Estimated by a model fitted to DFT

hafnium silicate (101) covered by ruthenium (0001) was studied in surrogate r2SCAN+rVV10 (remark: this method failed a lab check: a work of adhesion's change between two substrates), where its work of interfacial separation per unit area equals 1.38 J/m2. Within surrogate r2SCAN+rVV10, aluminum antimonide (111)B with a molybdenum (111) overlayer (remark: this method failed a lab check: work of separation) is found to have an interface separation energy of 3.35 J/m2. zinc thioaluminate (111) with a cesium zirconium chloride (111) overlayer was studied in surrogate r2SCAN+rVV10, where its interface separation energy equals 0.6 J/m2. calcium selenide (100) with a palladium monotelluride (10-10) overlayer was studied in surrogate r2SCAN+rVV10 (remark: this method failed a lab check: work of separation), where its interface separation energy equals 0.4 J/m2. Within surrogate r2SCAN+rVV10, niobium carbide (100) with a tantalum monoboride (111) overlayer is found to have an interface separation energy of 3.14 J/m2. diplatinum silicide (112) with a Nb3Al2C (110) overlayer was studied in surrogate r2SCAN+rVV10, where its interface separation energy equals 3.82 J/m2. cesium oxide (10-14) with a thorium (100) overlayer was studied in surrogate r2SCAN+rVV10 (remark: this method failed a lab check: work of separation), where its interface separation energy equals 1.41 J/m2. silver zinc tin sulfide (001) with a copper(I) chloride (110) overlayer was studied in surrogate r2SCAN+rVV10, where its interface separation energy equals 0.29 J/m2. C2/c Ta2O5(100) on R-3 CaSnO3(0001) was studied in surrogate r2SCAN+rVV10, where its interface separation energy equals 0.84 J/m2. Within surrogate r2SCAN+rVV10, nickel arsenide (10-10) with an IrGe (011) overlayer is found to have an interface separation energy of 1.74 J/m2. Zr2Ni (110) with a cobalt monoboride (001) overlayer was studied in surrogate r2SCAN+rVV10, where its interface separation energy equals 5.1 J/m2. Within surrogate r2SCAN+rVV10, magnesium iodide (0001) with an YCu5 (10-10) overlayer (remark: this method failed a lab check: work of separation) is found to have an interface separation energy of 0.31 J/m2. VTc (111) with a FeAl6 (001) overlayer was studied in surrogate r2SCAN+rVV10, where its interface separation energy equals 4.69 J/m2. Within surrogate r2SCAN+rVV10, AgLaOS (102) with a titanium nickel tin (110) overlayer is found to have an interface separation energy of 1.82 J/m2. Within surrogate r2SCAN+rVV10, calcium sulfide (100) with an iridium triphosphide (100) overlayer is found to have an interface separation energy of 0.52 J/m2. Al3Sc(111) on C(001) (diamond structure) was studied in surrogate r2SCAN+rVV10 (remark: this method failed its lab check), where its work of interfacial separation per unit area equals 2.88 J/m2. Within surrogate r2SCAN+rVV10, neodymium oxyselenide (01-11) with a nickel bromide (0001) overlayer is found to have an interface separation energy of 0.37 J/m2. TbNiSb (100) with a lead selenide (110) overlayer was studied in surrogate r2SCAN+rVV10, where its interface separation energy equals 1.23 J/m2. AlO2H (100) with an Y3Ge5 (010) overlayer was studied in surrogate r2SCAN+rVV10 (remark: this method failed a lab check: work of separation), where its interface separation energy equals 0.54 J/m2. Within surrogate r2SCAN+rVV10, tin telluride (100) with a ditantalum nitride (0001) overlayer (remark: this method failed a lab check: work of separation) is found to have an interface separation energy of 2.71 J/m2. Within surrogate r2SCAN+rVV10, Fm-3m NiO(100) on R-3 Ba2BiSbO6(11-20) is found to have an interface separation energy of 0.96 J/m2. Within surrogate r2SCAN+rVV10, hexagonal boron nitride (0001) with a gallium (100) overlayer (remark: this method failed a lab check: work of separation) is found to have an interface separation energy of 0.34 J/m2. Im-3m V(110) on Ima2 Ca2Al2O5(010) was studied in surrogate r2SCAN+rVV10 (remark: this method failed a lab check: work of separation), where its interface separation energy equals 2.56 J/m2. Within surrogate r2SCAN+rVV10, TiPtGe (110) with a germanium (110) overlayer is found to have an interface separation energy of 3.02 J/m2.